Machine-learning estimates, not calculations

We ran ML-estimated r2SCAN+rVV10 on Cs2GeF6(111) deposited on ZrS2(0001) and found that its work of interfacial separation is 0.18 J/m2.
We ran ML-estimated r2SCAN+rVV10 on TiB(101) deposited on Cu2HgSiS4(010) (remark: this method failed a lab check: work of separation) and found that its work of interfacial separation is 3.18 J/m2.
When TmTl(111) deposited on RbDyO2(0001) is calculated with ML-estimated r2SCAN+rVV10 (remark: this method failed a lab check: work of separation), the work of interfacial separation is 0.44 J/m2.
We ran ML-estimated r2SCAN+rVV10 on AlN(10-10) deposited on PbBr2(101) and found that its work of interfacial separation is 1.06 J/m2.